To the reader: each result here is what a machine-learned model estimates the named functional would give, not a calculation or measurement. Some random noise has been added.

This section concerns an extra Zr atom between lattice sites directly beside one Al atom in place of a host Ga atom in GaN, whose binding energy (cost of moving the two defects far apart, all species neutral) in ML-HSE06 is about 0.91 eV.
The relaxed work of separation that ML-r2SCAN+rVV10 assigns to a film of Sn(100) on YF3(010) (β-YF3 structure) with a sheet density of 1.4e15 B atoms per cm² at the interface (remark: this method failed a lab check: a work of adhesion's change between two substrates) is 0.4 J/m².
Here the binding energy of the added interstitial for the complex formed when one Fe atom in an interstitial position joins the vacancy-dopant cluster As2V in Si (remark: all defects neutral) is given by ML-HSE06 as 3.0 eV.
What does ML-HSE06 give for the pairing energy (isolated neutral defects minus neutral pair, positive if bound) of 4H-SiC with one H atom in an interstitial position sitting right next to one Bi atom in place of a host C atom? about 0.3 eV.
